Within ML-r²SCAN, a (001) slab of dilithium molybdate (Li2MoO4) [Fddd] is found to have an ionization energy of 7.87 eV.
Within ML-r²SCAN+rVV10, a (0001) slab of Sn2SrN2 [R-3m] is found to have an ionization energy of 5.00 eV.
A (110) slab of Pa2NaRb3O8 [I-42m] was studied in ML-r²SCAN, where its ionization energy equals 4.23 eV.
A (011) slab of W2La2O9 [P-1] was studied in ML-r²SCAN+rVV10, where its ionization energy equals 7.23 eV.
A (111) slab of In2CdBeAs4 [Cc] was studied in ML-r²SCAN+rVV10, where its ionization energy equals 4.92 eV.
Within ML-r²SCAN+rVV10, a (101) slab of molybdenum trisulphide (MoS3) [Pm] is found to have an ionization energy of 5.40 eV.
A (101) slab of PSClF2 [Pnma] was studied in ML-r²SCAN+rVV10, where its ionization energy equals 7.38 eV.
A (210) slab of Mg3CTe [Pm-3m] was studied in ML-r²SCAN, where its ionization energy equals 4.29 eV.
Within ML-r²SCAN, the (110) surface of AuAsSe [Pbcn] is found to have an ionization energy of 5.20 eV.
A (100) slab of RuSeS [P213] was studied in ML-r²SCAN, where its ionization energy equals 5.11 eV.
The (401) surface of Cd5Zn2Te7 [C2/m] was studied in ML-r²SCAN, where its ionization energy equals 5.51 eV.
Within ML-r²SCAN, the (01-18) surface of Fr2RaP2O6 [R-3m] is found to have an ionization energy of 4.26 eV.
A (14-50) slab of GaInB2O6 [R-3] was studied in ML-r²SCAN, where its ionization energy equals 7.36 eV.
Within ML-r²SCAN, a (510) slab of CeGa2O6P [C2/m] is found to have an ionization energy of 4.26 eV.
A (130) slab of Au2CuFe2YO9 [Pmc21] was studied in ML-r²SCAN+U+rVV10, where its ionization energy equals 6.16 eV.
A (20-1) slab of WVPdO6 [C2/m] was studied in ML-r²SCAN+U+rVV10, where its ionization energy equals 6.67 eV.